Properties predicted by machine learning for known or invented materials (not first-principles results).

orthorhombic Rb<sub>7</sub>CaSbS<sub>3</sub> (Immm) by ML-r2SCAN+rVV10 -> formation energy -1.18 eV/atom
rhombohedral Ca<sub>2</sub>Mg<sub>2</sub>NiAg<sub>3</sub>Rh<sub>2</sub>Au<sub>6</sub> (R-3m) by ML-r²SCAN -> shear modulus 35.9 GPa
orthorhombic silver indium sulfide (Pna2<sub>1</sub>), Ag<sub>i</sub> by ML-r2SCAN with HSE06 band edges (remark: further charges may be stable) -> transition level above valence band (+1/0) 1.59 eV
monoclinic Y<sub>3</sub>Co<sub>3</sub>IrPt<sub>7</sub>Rh<sub>3</sub> (Pm) by ML-r²SCAN -> shear modulus 76 GPa
rhombohedral BeSb<sub>2</sub>Fe<sub>2</sub>O<sub>9</sub>(01-12) surface (R-3c) by ML-r²SCAN -> ionization energy 7.01 eV
MgMnSbF (P4/nmm), (101) surface, from the bulk band edges by ML-HSE -> ionization energy 4.29 eV
monoclinic Sr<sub>2</sub>PuPoO<sub>6</sub> (C2/m) by ML-r²SCAN -> hole mass 2.11 m_e
monoclinic barium zirconium chloride (BaZrCl<sub>6</sub>) (C2/c), V<sub>Cl</sub><sup>0</sup>, Cl-rich by ML-r2SCAN+rVV10 -> formation energy 3.86 eV